Estimates, from a fitted model

For each compound: ML-estimated in-plane lattice constant [Angstrom]; ML-estimated bulk modulus [gigapascals]; ML-estimated Debye temperature [K]
cubic W$_{0.6}$Re$_{0.4}$ (Im$\bar{3}$m) = 3.650, 340, 360
hexagonal Bi$_6$Mn$_6$Ho (P6/mmm) = 6.258, 48.6, 180
tetragonal ZnEuPO (P4/nmm) = 3.944, 75, 310
cubic Co$_2$CdCe (Fm$\bar{3}$m) = 6.50, 91, 230
rhombohedral ErRbTe$_2$ (R$\bar{3}$m) = 4.470, 30.4, 180
hexagonal K$_{2.94}$Cu$_{0.06}$Mo$_2$Br$_9$ (P6$_3$/m) = 8.30, 14.3, 140
hexagonal Mg$_{0.7}$Al$_{0.1275}$Zn$_{0.0225}$Li$_{0.15}$B$_2$ (P6/mmm) = 3.703, 137, 980
Hg6GeP4Cl6 (P213) = 11.08, 35.3, 160